The numbers that follow are not calculations or measurements: all are machine-learned estimates of what the specified method would give. Some random noise has been added.

Our ML-estimated HSE06 estimate of the complex binding energy (positive if bound) for neutral pair from neutral constituents for substitutional ruthenium on the germanium site complexed with substitutional beryllium on the silicon site in zinc-blende SiGe (ordered alloy phase) is about 0.54 eV.
In the case of an overlayer of Ru(0001) on YVO4(110) with 1.4e15 S atoms per square centimetre at the buried interface (remark: this method failed a lab check: a work of adhesion's change between two substrates), the relaxed separation work (lower of the values for leaving the impurity on the film or on the substrate) from ML-estimated r2SCAN+rVV10 is 0.5 J/m².
Checked the ML-estimated HSE06 Eb for neutral defects (energy cost of separating the pair) for a Bi dopant on a Si site adjacent to W at an interstitial site in zinc-blende Si0.5Ge0.5 (F-43m, No. 216, an ordered alloy) and got about -0.58 eV.
If you need the overall binding energy for a dopant-vacancy complex of composition C3BV in Ge (remark: all defects neutral), ML-estimated HSE06 gives 0.8 eV.
The pair binding energy (neutral charge states, negative if unbound) obtained with ML-estimated HSE06 for an adsorbed S atom directly beside the Na_W substitutional defect in 1L-WSe2 is 0.9 eV.
[ML-estimated r²SCAN] The dopant segregation energy for the C_Si substitutional defect at the interface of Sr (fcc) on Si(110) (remark: an idealized interface) is -0.9 eV.
With ML-estimated r²SCAN, the dopant segregation energy (positive if the dopant prefers the semiconductor interior to every interface site) for an interstitial H atom at the Si(001) face beneath a layer of alpha-FeSi2 (remark: an idealized interface) is about -1.9 eV.
Checked the ML-estimated r²SCAN relaxed work of separation (cost per unit area of detaching the film, with the impurity on the more favourable face) for a layer of Mg(0001) on a substrate of V-terminated V3Si(001) with a sheet density of 1.0e15 O atoms per cm² sandwiched between them (remark: not checked against measurements) and got 1.2 J/m².
The work of separation (relaxed separated slabs minus the joined interface, per unit area, with the impurity on its preferred side) obtained with ML-estimated r2SCAN+rVV10 for an interface holding 0.40 ML of F between TiN(001) and WSi2(001) (remark: this method has passed no lab check, and failed one on pairs that react) is about 0.59 J/m².
Turning to C at an interstitial site at the interface that Si(110) forms with Ta2B (remark: an idealized interface), the ML-estimated r²SCAN dopant segregation energy amounts to -2.6 eV.
ML-estimated r2SCAN+rVV10 relaxed work of separation (cost per unit area of detaching the film, with the impurity on the more favourable face) for an interface holding 2.7 atoms of B per square nanometre between NiAl(110) and MoB(110) (remark: this method has passed no lab check, and failed one on pairs that react): about 3.63 J/m².
According to ML-estimated r²SCAN, the work of separation after relaxation for the In(101)-on-MoSi-terminated Mo3Si(001) interface carrying 5.9e14 Cl atoms per square centimetre (remark: not checked against measurements) equals about 0.4 J/m².
